1. ZrTa3Ge2S12 (Pmc21): ML-r2SCAN+rVV10 shear modulus of elasticity 22.5 GPa
2. VIr on SiGe (110): ML-DFT (r2SCAN) interface energy per unit area 0.57 J/m2
3. Ta₂SiB₂ (#194): ML-DFT (r2SCAN) ΔH_f -0.60 eV/atom
4. CaHf₄Zr₃Pd₃Rh₃ (#160): ML-DFT (r2SCAN) shear modulus of elasticity 37.0 GPa
5. TiAl(101) on Sc2Si2O7(110) (thortveitite structure): ML-r2SCAN+rVV10 with HSE06 band edges barrier height Φ_Bn 1.50 eV
6. Pr₂W₃O₁₂ (#60), Tm_Pr, defect formation energy minimized over growth conditions: ML-r2SCAN with HSE06 band edges (remark: further charges may be stable) defect formation energy E^f for a mid-gap Fermi level 0.55 eV
7. Pnma CoB(110) on P63mc GaN(11-20): ML-r2SCAN+rVV10 with HSE06 band edges (remark: this method failed a lab check) barrier height Φ_Bn 1.04 eV
8. amorphous Si72La28 oxide: ML-DFT (r2SCAN) (remark: a learned potential made the glass) estimated band gap E_g including band-tail states 4.53 eV
9. P-6m2 WC (11-20)/Fm-3m YN (100) Schottky contact: ML-r2SCAN+rVV10 with HSE06 band edges (remark: this method failed a lab check) barrier height Φ_Bn -0.19 eV
10. BiLa3O6 (Pbcm): ML-DFT (r2SCAN) ΔH_f -3.09 eV/atom
11. Cu₃GeS₄ (#31): ML-r2SCANh ΔH_f -0.43 eV/atom
12. crystalline Mo₃AlC₄ in contact with a-Al₂O₃: ML-DFT (r2SCAN) (remark: a learned potential made the glass; this method failed a lab check) EWF 3.92 eV